compound	functional	remark	result
lanthanum scandate/Ba0.5Sr0.5TiO3, (001) orientation, at the in-plane lattice constant of GdAlO3	an ML model of a dielectric-dependent hybrid with spin–orbit coupling	this method failed a lab check	conduction-band edge of Ba0.5Sr0.5TiO3 above that of LaScO3 -2.70 eV
strontium hafnate/barium titanate, (001) orientation, at the in-plane lattice constant of Ba0.5Pb0.5TiO3	an ML model of a dielectric-dependent hybrid with spin–orbit coupling	this method failed a lab check	conduction-band edge of BaTiO3 above that of SrHfO3 -2.40 eV
SrZr0.25Hf0.75O3/BaHf0.75Ti0.25O3, (001) orientation, at the in-plane lattice constant of KTaO3	an ML model of a dielectric-dependent hybrid with spin–orbit coupling	this method failed a lab check	conduction-band edge of BaHf0.75Ti0.25O3 above that of SrZr0.25Hf0.75O3 -1.47 eV
strontium hafnate/K0.5Na0.5TaO3, (001) orientation, at the in-plane lattice constant of LaScO3	an ML model of a dielectric-dependent hybrid with spin–orbit coupling	this method failed a lab check	conduction-band edge of K0.5Na0.5TaO3 above that of SrHfO3 -2.25 eV
SrZrO3/LaGaO3 on KNbO3(001)	an ML model of a dielectric-dependent hybrid with spin–orbit coupling	this method failed a lab check	conduction-band edge of LaGaO3 above that of SrZrO3 0.07 eV
SrHf0.75Ti0.25O3/barium zirconate, (001) orientation, at the in-plane lattice constant of KTaO3	an ML model of a dielectric-dependent hybrid with spin–orbit coupling	this method failed a lab check	conduction-band edge of BaZrO3 above that of SrHf0.75Ti0.25O3 0.25 eV
SrHf0.25Ge0.75O3/BiAl0.25Y0.75O3, (001) orientation, at the in-plane lattice constant of SrHf0.25Ge0.75O3	an ML model of a dielectric-dependent hybrid with spin–orbit coupling	this method failed a lab check	conduction-band edge of BiAl0.25Y0.75O3 above that of SrHf0.25Ge0.75O3 0.19 eV
β-Al1.25In0.5Ga0.25O3/β-Al1.5In0.25Ga0.25O3, (001) orientation, at the in-plane lattice constant of β-Al1.5In0.25Ga0.25O3	an ML model of a dielectric-dependent hybrid with spin–orbit coupling	this method failed a lab check	conduction-band edge of β-Al1.5In0.25Ga0.25O3 above that of β-Al1.25In0.5Ga0.25O3 0.49 eV
β-Al0.25Ga1.75O3/β-Al1.25In0.25Ga0.5O3 on β-AlGaO3(010)	an ML model of a dielectric-dependent hybrid with spin–orbit coupling	this method failed a lab check	conduction-band edge of β-Al1.25In0.25Ga0.5O3 above that of β-Al0.25Ga1.75O3 0.48 eV
β-Al1.25Ga0.75O3/β-Al0.5Ga1.5O3, (−201) orientation, at the in-plane lattice constant of β-AlGaO3	an ML model of a dielectric-dependent hybrid with spin–orbit coupling	this method failed a lab check	conduction-band edge of β-Al0.5Ga1.5O3 above that of β-Al1.25Ga0.75O3 -0.73 eV
β-Al0.5In0.25Ga1.25O3/β-Al0.5In0.5GaO3, (010) orientation, at the in-plane lattice constant of β-Al0.5In0.25Ga1.25O3	an ML model of a dielectric-dependent hybrid with spin–orbit coupling	this method failed a lab check	conduction-band edge of β-Al0.5In0.5GaO3 above that of β-Al0.5In0.25Ga1.25O3 -0.32 eV
β-Al1.25Ga0.75O3/β-Al1.25In0.5Ga0.25O3, (001) orientation, at the in-plane lattice constant of β-Al1.25Ga0.75O3	an ML model of a dielectric-dependent hybrid with spin–orbit coupling	this method failed a lab check	conduction-band edge of β-Al1.25In0.5Ga0.25O3 above that of β-Al1.25Ga0.75O3 -0.87 eV
BiGaO3/PbHf0.5Ge0.5O3, (001) orientation, at the in-plane lattice constant of LaScO3	an ML model of a dielectric-dependent hybrid with spin–orbit coupling	this method failed a lab check	conduction-band edge of PbHf0.5Ge0.5O3 above that of BiGaO3 0.28 eV
β-Al0.5In0.5GaO3/β-Al0.75In0.25GaO3, (−201) orientation, at the in-plane lattice constant of β-AlIn0.5Ga0.5O3	an ML model of a dielectric-dependent hybrid with spin–orbit coupling	this method failed a lab check	conduction-band edge of β-Al0.75In0.25GaO3 above that of β-Al0.5In0.5GaO3 0.33 eV
β-Al1.5In0.25Ga0.25O3/β-Al0.75Ga1.25O3 on β-Al1.25In0.5Ga0.25O3(−201)	an ML model of a dielectric-dependent hybrid with spin–orbit coupling	this method failed a lab check	conduction-band edge of β-Al0.75Ga1.25O3 above that of β-Al1.5In0.25Ga0.25O3 -0.45 eV
PbZr0.5Hf0.5O3/lead titanate, (001) orientation, at the in-plane lattice constant of SrZrO3	an ML model of a dielectric-dependent hybrid with spin–orbit coupling	this method failed a lab check	conduction-band edge of PbTiO3 above that of PbZr0.5Hf0.5O3 -0.90 eV
Sr0.5Ca0.5Zr0.25Ti0.75O3/KNb0.5Sb0.5O3 on LaAlO3(001)	an ML model of a dielectric-dependent hybrid with spin–orbit coupling	this method failed a lab check	conduction-band edge of KNb0.5Sb0.5O3 above that of Sr0.5Ca0.5Zr0.25Ti0.75O3 0.59 eV
Ba0.5Pb0.5Zr0.25Hf0.75O3/SrHfO3 on Ba0.5Pb0.5Hf0.25Sn0.75O3(001)	an ML model of a dielectric-dependent hybrid with spin–orbit coupling	this method failed a lab check	conduction-band edge of SrHfO3 above that of Ba0.5Pb0.5Zr0.25Hf0.75O3 1.22 eV
silver antimonate/Sr0.5Pb0.5Sn0.75Ti0.25O3, (001) orientation, at the in-plane lattice constant of Ba0.5Pb0.5Hf0.25Sn0.75O3	an ML model of a dielectric-dependent hybrid with spin–orbit coupling	this method failed a lab check	conduction-band edge of Sr0.5Pb0.5Sn0.75Ti0.25O3 above that of AgSbO3 2.87 eV
β-Al1.5In0.5O3/β-Ga2O3 on β-AlIn0.25Ga0.75O3(010)	an ML model of a dielectric-dependent hybrid with spin–orbit coupling	this method failed a lab check	conduction-band edge of β-Ga2O3 above that of β-Al1.5In0.5O3 -0.81 eV
β-AlGaO3/β-Al0.75Ga1.25O3, (001) orientation, at the in-plane lattice constant of β-In0.25Ga1.75O3	an ML model of a dielectric-dependent hybrid with spin–orbit coupling	this method failed a lab check	conduction-band edge of β-Al0.75Ga1.25O3 above that of β-AlGaO3 -0.26 eV
strontium germanate/strontium zirconate, (001) orientation, at the in-plane lattice constant of KTaO3	an ML model of a dielectric-dependent hybrid with spin–orbit coupling	this method failed a lab check	conduction-band edge of SrZrO3 above that of SrGeO3 3.24 eV
β-In0.25Ga1.75O3/β-Al1.25Ga0.75O3, (010) orientation, at the in-plane lattice constant of β-Al0.75In0.25GaO3	an ML model of a dielectric-dependent hybrid with spin–orbit coupling	this method failed a lab check	conduction-band edge of β-Al1.25Ga0.75O3 above that of β-In0.25Ga1.75O3 1.53 eV
KNb0.75Sb0.25O3/Ba0.5Sr0.5Hf0.25Ti0.75O3 on Sr0.5Ca0.5HfO3(001)	an ML model of a dielectric-dependent hybrid with spin–orbit coupling	this method failed a lab check	conduction-band edge of Ba0.5Sr0.5Hf0.25Ti0.75O3 above that of KNb0.75Sb0.25O3 0.54 eV
β-Al0.75Ga1.25O3/β-In0.5Ga1.5O3, (−201) orientation, at the in-plane lattice constant of β-Al1.25In0.5Ga0.25O3	an ML model of a dielectric-dependent hybrid with spin–orbit coupling	this method failed a lab check	conduction-band edge of β-In0.5Ga1.5O3 above that of β-Al0.75Ga1.25O3 -0.68 eV
LaGa0.25Y0.75O3/BiIn0.25Lu0.75O3, (001) orientation, at the in-plane lattice constant of LaAl0.5In0.5O3	an ML model of a dielectric-dependent hybrid with spin–orbit coupling	this method failed a lab check	conduction-band edge of BiIn0.25Lu0.75O3 above that of LaGa0.25Y0.75O3 -1.95 eV
La0.5Y0.5LuO3/La0.5Bi0.5In0.5Lu0.5O3, (001) orientation, at the in-plane lattice constant of SrSnO3	an ML model of a dielectric-dependent hybrid with spin–orbit coupling	this method failed a lab check	conduction-band edge of La0.5Bi0.5In0.5Lu0.5O3 above that of La0.5Y0.5LuO3 -2.04 eV
strontium titanate/YSc0.25In0.75O3, (001) orientation, at the in-plane lattice constant of SrTiO3	an ML model of a dielectric-dependent hybrid with spin–orbit coupling	this method failed a lab check	conduction-band edge of YSc0.25In0.75O3 above that of SrTiO3 1.90 eV
lead titanate/Ba0.5Ca0.5TiO3, (001) orientation, at the in-plane lattice constant of NaTa0.5Sb0.5O3	an ML model of a dielectric-dependent hybrid with spin–orbit coupling	this method failed a lab check	conduction-band edge of Ba0.5Ca0.5TiO3 above that of PbTiO3 0.02 eV
β-Al1.5In0.5O3/β-Al0.5Ga1.5O3, (001) orientation, at the in-plane lattice constant of β-Al0.25In0.25Ga1.5O3	an ML model of a dielectric-dependent hybrid with spin–orbit coupling	this method failed a lab check	conduction-band edge of β-Al0.5Ga1.5O3 above that of β-Al1.5In0.5O3 -0.47 eV
CaZr0.75Hf0.25O3/Sr0.5Ca0.5Hf0.25Sn0.75O3, (001) orientation, at the in-plane lattice constant of AgTaO3	an ML model of a dielectric-dependent hybrid with spin–orbit coupling	this method failed a lab check	conduction-band edge of Sr0.5Ca0.5Hf0.25Sn0.75O3 above that of CaZr0.75Hf0.25O3 -0.88 eV
β-Al0.75In0.25GaO3/β-Al1.25In0.25Ga0.5O3, (010) orientation, at the in-plane lattice constant of β-Ga2O3	an ML model of a dielectric-dependent hybrid with spin–orbit coupling	this method failed a lab check	conduction-band edge of β-Al1.25In0.25Ga0.5O3 above that of β-Al0.75In0.25GaO3 0.23 eV